# Properties predicted by machine learning for known or invented materials (not calculations)

Q: What does ML-r2SCAN give for BaPd3In2 (space group P6/mmm)?
A: The plasma frequency is 4.65 eV.

Task: estimate the ML-r2SCAN result for La₂Zn₃In₃Cu₂ (space group No. 63).
Answer: plasma frequency 3.63 eV

Q: What does ML-r2SCAN give for Ni₂WCu (space group No. 225)?
A: The plasma frequency is 4.79 eV.

Q: What does ML-r2SCAN give for LaCoRhP₂ (space group No. 119)?
A: The plasma frequency is 3.60 eV.